ML estimates for known or invented materials (not simulated directly).

Q: What does ML-HSE06 + SOC give for In0.1875Al0.375Ga0.4375As/GaSb on InP(001) (remark: this method failed a lab check)?
A: The electron barrier from the first layer into the second is 0.40 eV.

Task: estimate the ML-HSE06 + SOC result for ZnSe0.75Te0.25/In0.1875Al0.8125As0.25Sb0.75 on InP(001) (remark: this method failed a lab check).
Answer: electron barrier from the first layer into the second 0.33 eV

Q: What does ML-HSE06 + SOC give for the In0.9375Al0.0625As0.5P0.5–InxAl1−xAs (x = 0.625) heterointerface on InAs(001) (remark: this method failed a lab check)?
A: The electron barrier from the first layer into the second is 0.17 eV.

Q: What does ML-HSE06 + SOC give for the GaAs1−xSbx (x = 0.5)–ZnSe1−xTex (x = 0.625) heterointerface on ZnTe(001) (remark: this method failed a lab check)?
A: The electron barrier from the first layer into the second is 0.61 eV.

Task: estimate the ML-HSE06 + SOC result for Al0.125Ga0.875As/AlAs on InP(110) (remark: this method failed a lab check).
Answer: electron barrier from the first layer into the second 0.58 eV

Q: What does ML-HSE06 + SOC give for the CdSe1−xTex (x = 0.125)–InAs heterointerface on InAs(001) (remark: this method failed a lab check)?
A: The electron barrier from the first layer into the second is -0.34 eV.

Q: What does ML-HSE06 + SOC give for the AlxGa1−xAs (x = 0.5625)–GaP1−xSbx (x = 0.0625) heterointerface on GaAs(001) (remark: this method failed a lab check)?
A: The electron barrier from the first layer into the second is -0.26 eV.

Task: estimate the ML-HSE06 + SOC result for the In0.4375Al0.5Ga0.0625P–In0.0625Al0.1875Ga0.75As heterointerface on GaAs(001) (remark: this method failed a lab check).
Answer: electron barrier from the first layer into the second -0.03 eV

Q: What does ML-HSE06 + SOC give for Hg0.125Zn0.875S0.3125Se0.6875/Zn0.4375Cd0.5625S on Si0.75Ge0.25(110) (remark: this method failed a lab check)?
A: The electron barrier from the first layer into the second is -0.14 eV.

Task: estimate the ML-HSE06 + SOC result for the In0.0625Al0.0625Ga0.875Sb–GaP1−xSbx (x = 0.75) heterointerface on GaAs(001) (remark: this method failed a lab check).
Answer: electron barrier from the first layer into the second 0.10 eV

Task: estimate the ML-HSE06 + SOC result for the InxGa1−xAs (x = 0.8125)–In0.3125Al0.6875As0.9375P0.0625 heterointerface on GaAs(001) (remark: this method failed a lab check).
Answer: electron barrier from the first layer into the second 0.82 eV

Task: estimate the ML-HSE06 + SOC result for AlAs/Al0.625Ga0.375As0.5P0.5 on GaP(001) (remark: this method failed a lab check).
Answer: electron barrier from the first layer into the second 0.17 eV